Surrogate-model predictions

According to surrogate HSE06, a complex of a Be_i interstitial and interstitial C in theta-Al2O3 (remark: shallow levels aren't counted) has a location of ε(0/-2) above the valence band edge of 6.3 eV.